Estimated by a model fitted to DFT

[ML-HSE06] zinc-blende AlAs, Ti substituting for Al and a vacant Al site on neighbouring sites: binding energy at E_F = mid-gap = 0.89 eV
[ML-predicted HSE06] 2H-MoS2 (space group P63/mmc), Ca on Mo's site next to interstitial vanadium (V, which isn't a vacancy): binding energy (positive if they attract) (between neutral defects) = 3.33 eV
[ML-HSE06] 4H-SiC, Ti on Si's site next to interstitial Co: binding energy in the neutral charge state = 0.83 eV
[ML-predicted HSE06] zinc-blende GaAs, nearest-neighbor pair of oxygen on the arsenic site and calcium substituting for gallium: reaction energy gain for Ca_Ga(-1) + O_As(+1) → Ca_Ga–O_As(0) = 1.57 eV